formula & space group & method & incompressibility [GPa] \\
\hline
CoCdF$_{6}$ & R$\bar{3}$ & ML-r2SCAN+U & 32 \\
Hg$_{17}$Mg$_{18}$SrS$_{36}$ & C2 & ML-DFT-r2SCAN & 55 \\
CoAu7Sn4Sb12 & R-3 & ML-DFT-r2SCAN & 78 \\
AlAgTeSe & I2$_{1}$2$_{1}$2$_{1}$ & ML-DFT-r2SCAN & 52 \\
ordered InAs$_{0.75}$P$_{2.25}$ & R$\bar{3}$m & ML-DFT-r2SCAN & 62 \\
La2Au4Sn3Ge & P-4m2 & ML-DFT-r2SCAN & 89 \\
Sn$_{4}$Ni & Ccce & ML-r2SCAN+rVV10 & 69 \\
GaScSeS$_{2}$ & Cmc2$_{1}$ & ML-r2SCAN+rVV10 & 36 \\